Surrogate-model predictions

| compound | space group | system | theory | migration barrier [eV] |
|---|---|---|---|---|
| bixbyite In₂O₃ | Ia-3, #206 | V(In)-mediated Ga(In) diffusion, triply negative | ML-estimated r2SCAN | 2.13 |
| LiTaO3 | R3c | Hf migration by the interstitial mechanism, rhombohedral, charge +4 | surrogate r2SCAN | 3.33 |
| zircon-type ZrSiO₄ | I4₁/amd, #141 | interstitial Ti (Tiᵢ) diffusion, triply positive | ML-predicted r2SCAN | 0.57 |
| 3C-SiC | F-43m, #216 | interstitial Mg (Mgᵢ) diffusion, doubly positive | ML-estimated r2SCAN | 2.44 |
| rhombohedral LaAlO₃ | R-3c, #167 | interstitial Au (Auᵢ) diffusion, singly negative | surrogate r2SCAN | 1.32 |
| C | Fd-3m | Bi migration by the vacancy mechanism, diamond-cubic, on C's site, paired with a vacancy of C, charge +1 | surrogate HSE06 | 11.6 |
| monoclinic HfO₂ | P2₁/c, #14 | interstitial Ti (Tiᵢ) diffusion, singly positive | surrogate r2SCAN | 2.87 |
| bulk 2H-MoS₂ | P6₃/mmc, #194 | interstitial P (Pᵢ) diffusion, singly positive | surrogate HSE06 | 0.84 |
| ZnSe | F-43m | C migration by the vacancy mechanism, zinc-blende, on Se's site, paired with a vacancy of Se, charge -2 | estimated r2SCAN | 2.37 |
| zinc-blende ZnS | F-43m, #216 | interstitial Ta (Taᵢ) diffusion, net charge 0 | ML-r2SCAN | 1.17 |
| zircon-type HfSiO₄ | I4₁/amd, #141 | interstitial I (Iᵢ) diffusion, singly positive | surrogate r2SCAN | 0.35 |
| Al2O3 | C2/m | Mn migration by the interstitial mechanism, θ-phase, charge +3 | ML-predicted HSE06 | 0.93 |